# Learned estimates of DFT results for real and hypothetical materials (not calculations)

crystal, theory, remark, electron barrier from the first layer into the second [eV]
junction between AlAs0.8125Sb0.1875 and Zn0.8125Mg0.1875Se grown on ZnS0.5Te0.5(110), ML-HSE06 with spin–orbit coupling, this method failed a lab check, -0.2
junction between In0.8125Ga0.1875As and In0.5625Al0.4375As grown on GaAs(001), ML-HSE06 with spin–orbit coupling, this method failed a lab check, 0.6
Al0.3125Ga0.6875As/In0.0625Al0.9375P0.625Sb0.375 on AlP0.3125Sb0.6875(001), ML-HSE06 with spin–orbit coupling, this method failed a lab check, 0.1
junction between AlAs0.9375P0.0625 and Al0.875Ga0.125As grown on GaAs(001), ML-HSE06 with spin–orbit coupling, this method failed a lab check, 0.1
junction between In0.875Ga0.125As0.8125P0.1875 and MgS0.875Te0.125 grown on InP(001), ML-HSE06 with spin–orbit coupling, this method failed a lab check, 1.2
junction between Si and Si0.34375Ge0.5625Sn0.09375 grown on Si(001), ML-HSE06 with spin–orbit coupling, this method failed a lab check, 0.2
Al0.875Ga0.125As/Cd0.625Mg0.375Se on GaAs(001), ML-HSE06 with spin–orbit coupling, this method failed a lab check, -0.6
junction between AlSb and Al0.5625Ga0.4375Sb grown on Hg0.1875Mg0.8125S(110), ML-HSE06 with spin–orbit coupling, this method failed a lab check, 0.1
junction between In0.25Ga0.75P and Al0.0625Ga0.9375As0.6875P0.125Sb0.1875 grown on GaP(110), ML-HSE06 with spin–orbit coupling, this method failed a lab check, -0.2
junction between Hg0.5Zn0.5Se and GaSb grown on GaAs(001), ML-HSE06 with spin–orbit coupling, this method failed a lab check, 0.9
junction between In0.8125Ga0.1875As0.875Sb0.125 and InAs0.625P0.1875Sb0.1875 grown on InAs(001), ML-HSE06 with spin–orbit coupling, this method failed a lab check, 0.1
junction between Ga0.8125Al0.1875As0.25P0.75 and In0.4375Al0.5625As0.625P0.375 grown on In0.4375Ga0.5625As(001), ML-HSE06 with spin–orbit coupling, this method failed a lab check, 0.3
In0.5625Al0.4375As/InP on AlAs(001), ML-HSE06 with spin–orbit coupling, this method failed a lab check, -0.2
junction between In0.3125Al0.3125Ga0.375As0.25P0.75 and In0.0625Ga0.9375As grown on GaAs(001), ML-HSE06 with spin–orbit coupling, this method failed a lab check, -0.4
AlAs0.0625P0.9375/AlAs0.3125P0.6875 on Al0.875Ga0.125As(001), ML-HSE06 with spin–orbit coupling, this method failed a lab check, 0.1
In0.6875Al0.3125As/MgS0.4375Se0.5625 on InP(001), ML-HSE06 with spin–orbit coupling, this method failed a lab check, 0.8
junction between In0.125Ga0.875As and In0.375Ga0.625As0.875Sb0.125 grown on GaAs(110), ML-HSE06 with spin–orbit coupling, this method failed a lab check, -0.1
junction between Al0.375Ga0.625Sb and In0.8125Al0.1875As grown on GaSb(001), ML-HSE06 with spin–orbit coupling, this method failed a lab check, -1.0
junction between GaAs0.125Sb0.875 and AlAs0.5625P0.4375 grown on In0.5Ga0.5P(001), ML-HSE06 with spin–orbit coupling, this method failed a lab check, -0.3
junction between In0.125Al0.875As0.375P0.625 and AlAs0.5625P0.4375 grown on AlP(110), ML-HSE06 with spin–orbit coupling, this method failed a lab check, 0.0
junction between In0.75Al0.25P and In0.1875Ga0.8125As0.875Sb0.125 grown on AlAs(001), ML-HSE06 with spin–orbit coupling, this method failed a lab check, -0.4
In0.1875Al0.5Ga0.3125P/AlAs0.875P0.125 on InP(001), ML-HSE06 with spin–orbit coupling, this method failed a lab check, 0.1
junction between AlAs0.1875P0.8125 and AlAs0.625P0.375 grown on GaAs(001), ML-HSE06 with spin–orbit coupling, this method failed a lab check, 0.2
In0.625Ga0.375As0.9375P0.0625/Al0.6875Ga0.3125As on GaSb(001), ML-HSE06 with spin–orbit coupling, this method failed a lab check, 0.7